film of VPt$_{2}$ on InAs (100)
functional: ML-r2SCAN with HSE06 band edges
remark: this method failed a lab check
n-type barrier height: -0.27 eV

tetragonal K$_{2}$Cu$_{2}$TiO$_{4}$ [P4$_{2}$/mcm]
functional: ML-DFT-HSE06
predicted energy gap: 3.34 eV

YLuMoWO8 [Imma]
functional: ML-r2SCAN+U
remark: without LO-TO splitting
highest phonon wavenumber at q = 0 (without LO–TO splitting): 843 cm^-1

SrMg2Ag3 [P6/mmm]
functional: ML-DFT-r2SCAN
enthalpy of formation: -0.20 eV per atom